# Surrogate-model predictions for materials that may not exist

an ML model of the study of a defect (r2SCAN+rVV10, against HSE06's band edges) gives Bi_Te in ordered Hg0.25Zn0.75Te (Pmn21, no. 31) (remark: further charges may be stable) a defect's formation energy in mid-gap, under the growth that favours it of 1.36 eV.
ML-r2SCAN with HSE06 band edges gives Be_i in AsBeLiO4 (R3, no. 146) (in the growth limit that most favours this defect) (remark: further charges may be stable) a formation energy with Fermi level in mid gap of 2.82 eV.